Estimates for ideal, clean interfaces

{"compound": "CdSnP2(110)/Cu2HgSiTe4(110) stack", "method": "surrogate r2SCAN+rVV10", "work of separation [J m⁻²]": 0.87}
{"compound": "P63/mcm Hf5Ge3(0001) on I4/mmm Pt2Si(101)", "method": "surrogate r2SCAN+rVV10", "work of separation [J m⁻²]": 3.64}
{"compound": "Li(100)/Nb3S4(10-10) stack", "method": "surrogate r2SCAN+rVV10", "work of separation [J m⁻²]": 1.62}
{"compound": "MoP(10-11)/HfS3(001) stack", "method": "surrogate r2SCAN+rVV10", "remark": "this method failed a lab check: work of separation", "work of separation [J m⁻²]": 1.24}
{"compound": "Fm-3m LuS(100) on P63/mmc Nb2AlC(0001)", "method": "surrogate r2SCAN+rVV10", "work of separation [J m⁻²]": 2.59}
{"compound": "CoSn(10-10)/RbTmO2(10-11) stack", "method": "surrogate r2SCAN+rVV10", "remark": "this method failed a lab check: work of separation", "work of separation [J m⁻²]": 0.83}
{"compound": "LaSb(100)/BaMoO3(100) stack", "method": "surrogate r2SCAN+rVV10", "work of separation [J m⁻²]": 1.37}
{"compound": "Ca4Sb2O(001)/monoclinic HfO2(11-1) stack", "method": "surrogate r2SCAN+rVV10", "work of separation [J m⁻²]": 0.69}
{"compound": "Hf5Al3N(10-10)/Nb3Se4(10-10) stack", "method": "surrogate r2SCAN+rVV10", "work of separation [J m⁻²]": 1.68}
{"compound": "Be(0001)/FeB-structured TiSi(110) interface", "method": "surrogate r2SCAN+rVV10", "remark": "this method has passed no lab check, and failed one on pairs that react", "work of separation [J m⁻²]": 2.46}
{"compound": "TiGa3(001)/ZrSi2(010) stack", "method": "surrogate r2SCAN+rVV10", "work of separation [J m⁻²]": 4.26}
{"compound": "IrF3(10-11)/MgWO4(010) stack", "method": "surrogate r2SCAN+rVV10", "work of separation [J m⁻²]": 0.93}
{"compound": "LaTe(100)/Fe2B(001) stack", "method": "surrogate r2SCAN+rVV10", "work of separation [J m⁻²]": 1.97}
{"compound": "P4/mmm NbIr(110) on Pnma SrNbO3(010)", "method": "surrogate r2SCAN+rVV10", "work of separation [J m⁻²]": 3.72}
{"compound": "Co2Al9(101)/GaSe(0001) [P6_3/mmc] stack", "method": "surrogate r2SCAN+rVV10", "remark": "this method failed a lab check: work of separation", "work of separation [J m⁻²]": 0.59}
{"compound": "Y(0001)/cubic perovskite-structured KTaO3(110) interface", "method": "surrogate r2SCAN+rVV10", "remark": "this method failed a lab check: a work of adhesion's change between two substrates", "work of separation [J m⁻²]": 2.37}
{"compound": "V(100)/Ta5B6(010) stack", "method": "surrogate r2SCAN+rVV10", "work of separation [J m⁻²]": 5.86}
{"compound": "La2O2S(0001)/Ba2CaWO6(101) stack", "method": "surrogate r2SCAN+rVV10", "work of separation [J m⁻²]": 0.92}
{"compound": "Re(0001)/WTe2(001) stack", "method": "surrogate r2SCAN+rVV10", "work of separation [J m⁻²]": 1.42}
{"compound": "Pca21 CoAsS(010) on Fm-3m Na2O(110)", "method": "surrogate r2SCAN+rVV10", "work of separation [J m⁻²]": 0.74}
{"compound": "WSe2(0001)/MnTiO3(0001) stack", "method": "surrogate r2SCAN+rVV10", "work of separation [J m⁻²]": 0.45}
{"compound": "hexagonal NbN(10-10)/Sn(101) stack", "method": "surrogate r2SCAN+rVV10", "work of separation [J m⁻²]": 1.21}
{"compound": "Pt(001)/C(110) (diamond type) interface", "method": "surrogate r2SCAN+rVV10", "remark": "this method failed its lab check", "work of separation [J m⁻²]": 4.36}
{"compound": "TiB2(0001)/YbIn(110) stack", "method": "surrogate r2SCAN+rVV10", "work of separation [J m⁻²]": 3.51}